Machine-learning estimates, not calculations

| compound | symmetry | system | method | result |
|---|---|---|---|---|
| bcc Nb | - | N_i | estimated r2SCAN | migration energy 1.13 eV |
| HfO2 | - | C in interstitial configuration in the +2 charge state, polar orthorhombic | ML-HSE06 | migration barrier 1.15 eV |
| Al2O3 | C2/m | interstitial tantalum diffusion, θ-phase, charge +2 | ML-estimated HSE06 | energy barrier for diffusion (excluding formation) 1.42 eV |
| zinc-blende ZnS | - | -2 state of Si_Zn bound to a nearest-neighbour Zn vacancy | ML-estimated HSE06 | long-range migration barrier 1.85 eV |
| BAs | F-43m | interstitially diffusing O carrying total charge -2, zinc-blende | surrogate r2SCAN | migration barrier 1.88 eV |
| zinc-blende AlAs | - | -1 state of N substituting As and migrating via a As vacancy | ML-HSE06 | long-range migration barrier 2.65 eV |
| BeO | P63mc | interstitial Cr [+3], wurtzite | ML-r2SCAN | migration enthalpy 2.26 eV |
| ZrO2 | P42/nmc | interstitial Ni atoms carrying total charge +3, tetragonal | ML-estimated HSE06 | migration enthalpy 2.4 eV |
| zinc-blende GaAs | - | vacancy-mediated Ta_Ga (V_Ga partner) with charge -1 | ML-HSE06 | hopping barrier for long-range diffusion 2.04 eV |
| bixbyite Sc2O3 | - | vacancy-assisted Re on Sc sites (with V_Sc) carrying total charge -1 | ML-estimated r2SCAN | hopping barrier for long-range diffusion 3.16 eV |
| SrTiO3 | I4/mcm | vacancy-mediated As diffusion, tetragonal, on O's site, paired with a vacancy of O, charge +1 | ML-r2SCAN | long-range migration barrier 1.37 eV |
| Y3Al5O12 | - | N on interstitial sites in the -3 charge state, garnet | surrogate HSE06 | rate-limiting migration barrier 1.5 eV |
| YF3 | Pnma | O_F + V_F complex [-2], orthorhombic | ML-r2SCAN | rate-limiting migration barrier 1.54 eV |
| ZrSiO4 | I41/amd | As migration by the interstitial mechanism, zircon-type, charge 0 | ML-predicted HSE06 | rate-limiting migration barrier 0.61 eV |
| CaF2 | - | Be_int, q = 0, fluorite-type | ML-HSE06 | migration barrier 0.86 eV |
| cuprite red copper oxide | Pn-3m | vanadium interstitial migration, q=+5 | ML-estimated r²SCAN | migration barrier 0.95 eV |
| zinc-blende CdTe | - | Mn_i carrying total charge +3 | ML-r2SCAN | migration barrier 0.73 eV |
| ZnTe | F-43m | diffusing As interstitials in charge state -1, zinc-blende | surrogate HSE06 | migration barrier 0.62 eV |
| SiC | F-43m | Ni migration by the interstitial mechanism, 3C, charge +2 | surrogate r2SCAN | migration barrier 2.84 eV |
| Si3N4 | - | Sc interstitial in the +3 charge state, β-phase | surrogate r2SCAN | migration barrier 0.35 eV |
| LiTaO3 | R3c | interstitial Mn diffusion, rhombohedral, charge +2 | surrogate r2SCAN | diffusion barrier 1.36 eV |
| wurtzite AlN | - | mobile interstitial Cr, q = +1 | ML-predicted r2SCAN | migration barrier 2.14 eV |
| GaN | P63mc | Fe(i) carrying total charge 0, wurtzite | ML-predicted r2SCAN | kinetic barrier to long-range diffusion 0.89 eV |
| La2O3 | - | interstitially diffusing Ta in charge state +5, hexagonal | ML-predicted r2SCAN | migration enthalpy 1.82 eV |
| SnO2 | - | +2 state of Sr in interstitial configuration, rutile | ML-estimated r2SCAN | long-range migration barrier 0.56 eV |
| GaP | F-43m | Be migration by the interstitial mechanism, zinc-blende, charge 0 | surrogate r2SCAN | activation energy for migration 0.86 eV |
| LaAlO3 | R-3c | interstitial Ta atom carrying total charge +2, rhombohedral | estimated HSE06 | hopping barrier for long-range diffusion 1.8 eV |
| ZnSe | F-43m | Ge in interstitial configuration in the +4 charge state, zinc-blende | surrogate HSE06 | kinetic barrier to long-range diffusion 1.67 eV |
| CoSi2 | Fm-3m | Li on Co moving with a neighbouring V_Co, fluorite-type | surrogate r2SCAN | hopping barrier for long-range diffusion 2.47 eV |
| MgO | - | La_Mg with a neighbouring V_Mg, q = -1, rock-salt | ML-estimated HSE06 | migration enthalpy 2.98 eV |
| InGaZnO4 | - | Fe in interstitial configuration in the 0 charge state, ordered crystalline | ML-HSE06 | hopping barrier for long-range diffusion 0.55 eV |
| InP | - | Au_i^-1, zinc-blende | surrogate HSE06 | energy barrier for diffusion (excluding formation) 0.83 eV |